Surrogate-model predictions

Task: estimate the ML-HSE06 result for Sc on the Si sublattice in the first coordination shell of the Zn-on-Si substitution in 4H-SiC (remark: shallow levels aren't counted).
Answer: location of ε(0/-1) above the valence band edge 0.38 eV

Task: estimate the ML-estimated HSE06 result for interstitial Li beside a Cu_i interstitial in ferroelectric orthorhombic HfO2 (remark: shallow levels aren't counted).
Answer: location of ε(-2/-4) above the valence band edge 6 eV

Q: What does ML-predicted HSE06 give for an oxygen interstitial beside rhenium substituting for gallium in wurtzite GaN (space group P63mc) (remark: shallow levels aren't counted)?
A: The thermodynamic 0/-1 level above the valence band is 2.58 eV.

Q: What does ML-estimated HSE06 give for Mg on Zr's site next to a vacancy of Zr in monoclinic ZrO2 (space group P21/c) (remark: shallow levels aren't counted)?
A: The -2/-4 charge-state transition energy above the VBM is 2.23 eV.